Values estimated by a neural network for real and hypothetical materials (not first-principles results).

We ran ML-r2SCAN+U on Ti3CuSb2(PO4)6 (R3, rhombohedral) and found that its relative change in magnetic moment per unit volumetric strain, (dM/M)/(dV/V) is 0.03.
We ran ML-r2SCAN on Sc3Mn2PdAl3 (Amm2, orthorhombic) and found that its relative change in magnetic moment per unit volumetric strain, (dM/M)/(dV/V) is 0.75.